Compound & Symmetry & System & Theory & Remark & Result \\
\hline
amorphous Bi61Ta20Zn10Hf9 oxide & - & - & ML-r²SCAN & a learned potential made the glass & static relative permittivity 25.8 \\
amorphous Sn68W32 oxide & - & - & ML-r²SCAN & a learned potential made the glass & static relative permittivity 13.5 \\
C$_{14}$H$_{10}$Li$_2$O$_6$(10$\bar{2}$) & P2$_1$/c & from the bulk band edges & ML-HSE & - & ionization potential (IP) 6.12 eV \\
Al & - & isolated S solute atom & ML-r²SCAN & - & solution energy relative to the elemental solute 0.82 eV \\
a-Sc-Si-O-N (cation ratio Sc:Si = 80:20, N/(N+O) = 0.05) & - & - & an ML model of a learned potential & - & mass density 3.60 g/cm³ \\
FeO & R-3m & (01-18) surface & ML-r²SCAN & - & ionization potential (IP) 3.41 eV \\
CsMg$_3$F$_7$ & C2/c & - & ML-HSE & - & optical permittivity ε$_{opt}$ 2.00 \\
CaCu$_5$Mg$_4$ & C2/m & - & ML-GGA-PBEsol & - & estimated VBM–CBM gap 0.00 eV \\
Cs$_2$LaPuS$_4$(201) & P2/m & - & ML-r²SCAN+rVV10 & - & ionization potential (IP) 3.23 eV \\
film of NbRh$_3$ on Ge(110) & - & - & ML-r²SCAN with HSE06 band edges & this method failed a lab check & n-type Schottky barrier 0.58 eV \\
KCdVO$_4$(001) & Cmcm & - & ML-r²SCAN & - & E$_{surf}$ 0.58 J/m^2 \\
P-3m1 MgI2(0001) on Pm-3m K3OI(100) & - & - & ML-r²SCAN+rVV10 with HSE06 band edges & - & VBM of MgI$_2$ relative to K$_3$OI -3.21 eV \\
amorphous silicon lanthanum oxynitride (Si$_{0.63}$La$_{0.37}$O$_{1.125}$N$_{0.46}$) & - & - & ML-HSE & a learned potential made the glass & estimated bandgap with tail states 4.39 eV \\
Ca$_2$Sn$_3$GeP$_4$(010) & Pmn2$_1$ & - & ML-r²SCAN & - & work function 4.22 eV \\
SbI$_3$ & R$\bar{3}$ & Nb substitutional on Sb & ML-HSE & further charges may be stable & (0/-1) defect level above the top of the valence band 1.87 eV \\
Mn$_3$Ga & Fm$\bar{3}$m & - & ML-r²SCAN & - & estimated VBM–CBM gap 0.00 eV \\
Pd & - & isolated Zr solute atom & ML-r²SCAN & - & solution energy relative to the elemental solute -3.67 eV \\
Y3In3TiSe8 & R-3m & - & ML-r²SCAN+rVV10 & - & bulk modulus B 38.0 GPa \\
CaLa$_2$CuTi$_2$O$_9$ & P2$_1$/c & - & ML-HSE & - & optical permittivity ε$_{opt}$ 4.87 \\
Cs$_3$Ga$_2$F$_9$ & P2/c & - & ML-r²SCAN & - & electron effective mass 0.53 m0 \\
ScRuAs & F$\bar{4}$3m & - & ML-r²SCAN & without LO-TO splitting & top zone-centre optical mode 244 cm^-1 \\
amorphous Zn71Zr23Si6 oxide & - & - & ML-r²SCAN with HSE06's shift & a learned potential made the glass; this method failed a lab check & estimated E$_g$ (Tauc) 3.54 eV \\
orthorhombic CsCuO(110)/tetragonal AgAlTe$_2$(101) heterointerface & - & - & ML-r²SCAN+rVV10 with HSE06 band edges & - & VBM of CsCuO relative to AgAlTe$_2$ 1.16 eV \\
a-Te$_{0.39}$As$_{0.24}$Se$_{0.24}$B$_{0.13}$ & - & - & ML-r²SCAN+D3 & a learned potential made the glass & formation energy per atom (ΔE$_f$) -0.06 eV/atom \\